Surrogate-model predictions for materials that may not exist.

tetragonal magnesium fluoride (100)/NaCl-type holmium nitride (100) junction
functional: ML-r2SCAN+rVV10 with HSE06 band edges
remark: 4f levels left out
valence-band edge of MgF2 above that of HoN: -7.01 eV

cubic zinc telluride (110)/cubic strontium titanate (100) junction
functional: ML-r2SCAN+rVV10 with HSE06 band edges
valence-band edge of ZnTe above that of SrTiO3: 2.28 eV

hexagonal tungsten diselenide (0001)/orthorhombic zinc silicon nitride (010) junction
functional: ML-r2SCAN+rVV10 with HSE06 band edges
valence-band edge of WSe2 above that of ZnSiN2: 1.93 eV

cubic sodium chloride (100)/hexagonal silver cobalt oxide (0001) junction
functional: ML-r2SCAN+rVV10 with HSE06 band edges
valence-band edge of NaCl above that of AgCoO2: -3.49 eV

orthorhombic lanthanum scandate (001)/cubic cadmium sulfide (100) junction
functional: ML-r2SCAN+rVV10 with HSE06 band edges
valence-band edge of LaScO3 above that of CdS: -1.11 eV

cubic calcium fluoride (110)/monoclinic arsenic trisulfide (010) junction
functional: ML-r2SCAN+rVV10 with HSE06 band edges
valence-band edge of CaF2 above that of As2S3: -2.98 eV

cubic SiC2N4 (111)/orthorhombic strontium carbonate (001) junction
functional: ML-r2SCAN+rVV10 with HSE06 band edges
valence-band edge of SiC2N4 above that of SrCO3: 0.83 eV

perovskite potassium tantalate (110)/trigonal titanium disulfide (0001) junction
functional: ML-r2SCAN+rVV10 with HSE06 band edges
valence-band edge of KTaO3 above that of TiS2: -1.50 eV